compound	symmetry	case	functional	remark	result
Cs2K3Sr2Cd12P11	P-1	-	ML-r2SCAN	-	static dielectric constant 19.9
AuOF	R-3	W on O's site	ML-r²SCAN with HSE06 band edges	further charges may be stable	ε(+/0) − Ev 2.12 eV
magnesium mercury cadmium sulfide Mg8HgCd3S12	P1	(110) surface plane, from the bulk band edges	ML-r2SCAN	-	valence band maximum below the vacuum level 6.53 eV
C2H10Cl4N2Zn	P212121	-	ML-r²SCAN+rVV10	-	average electron effective mass 0.74 m₀
a-SiO2/(Dy,Tc)Ox/a-HfO2 (Dy:Tc = 75:25 in the interlayer)	-	-	ML-r2SCAN	a learned potential made the glass; this method failed a lab check; the HfO2 is largely crystalline	ΔVth -0.334 V
Y-Pd-Bi-Zn compound YPdBiZn	R3m	-	ML-r2SCAN	-	formation energy from the elements -0.65 eV per atom
interface between a-Dy0.8Ga0.2O1.5 and GaN	-	-	ML-r²SCAN with hybrid band edges	a learned potential made the glass; this method failed a lab check; 4f levels left out	electron tunneling barrier 1.19 eV
cubic Cu2O(110) covered by orthorhombic Sb2S3(100), lattice match 2	-	-	ML-r²SCAN+rVV10	this method failed a lab check	work of separation W_sep 0.83 J m⁻²
amorphous Ga0.07Ge0.05Sb0.88	-	-	ML-r²SCAN+D3	a learned potential made the glass	estimated bandgap energy with band tails omitted 1.07 eV
KNaMgSnSe4	P-1	-	ML-r²SCAN+rVV10, quasi-harmonic to first order	-	mean linear thermal expansion coefficient at 300 K from r2SCAN 24.6 ×10⁻⁶ K⁻¹
P2/c LuTaO4(010) on R-3m Ge4As2Te7(0001)	-	-	ML-r²SCAN+rVV10 with HSE06 band edges	-	Ev(LuTaO4) - Ev(Ge4As2Te7) -4.12 eV
strontium indium tantalum oxide Sr2InTaO6	C2/m	pair of In_Ta and Ta_In antisite defects, charge: 0	ML-r2SCAN	-	defect formation energy E_form of a closely spaced antisite pair 0.99 eV
magnesium hafnate (MgHfO3)	Pnma	(210) surface plane	ML-r2SCAN	-	E_surf 1.45 J m⁻²
Li in Cu at 500 K	-	-	ML-r2SCAN	-	free energy change per solute atom on segregation from the bulk to grain boundaries -0.25 eV
Ba2(CN2)F2 (0001)	P-3m1	-	ML-r2SCAN	-	E_surf 0.34 J m⁻²
amorphous Ga0.21Sb0.06Se0.73	-	-	ML-r²SCAN+D3	a learned potential made the glass	form. energy -0.28 eV per atom